Surrogate-model predictions for materials that may not exist.

compound & symmetry & method & reflectance (550 nm) [%] \\
\hline
V5Cr4Co & P4/mmm & ML-r2SCAN meta-GGA & 55.6 \\
Pd4CuZn5 & P4/mmm & ML-r2SCAN meta-GGA & 61.0 \\
TiNiPd3 & C2/m & ML-r2SCAN meta-GGA & 61.9 \\
Cr$_6$C$_5$N & P6$_3$/mmc & ML-r2SCAN meta-GGA & 55.4 \\
CuRh$_2$MgBa$_4$ & P-6m2 & ML-r²SCAN+rVV10 & 46.7 \\
Ni$_{12}$Co$_4$Cr$_3$Ta$_3$Sc$_2$ & P4/mbm & ML-r2SCAN meta-GGA & 56.7 \\
Mg$_2$Y$_{10}$La$_{15}$Ca$_3$ & P4/mmm & ML-r2SCAN meta-GGA & 61.7 \\
Rh$_4$Sb$_3$Te$_5$ & R3 & ML-r2SCAN meta-GGA & 51.0 \\
Pt$_5$Pd$_5$Bi$_4$Ta$_2$ & F-43m & ML-r2SCAN meta-GGA & 52.8 \\
Mg2NiP & Amm2 & ML-r2SCAN meta-GGA & 47.3 \\
Al$_3$Ca$_2$Sb & P6$_3$/mmc & ML-r2SCAN meta-GGA & 56.2 \\
ordered Sr$_{0.5}$Ca$_{0.5}$IrGe & P4mm & ML-r2SCAN meta-GGA & 45.1 \\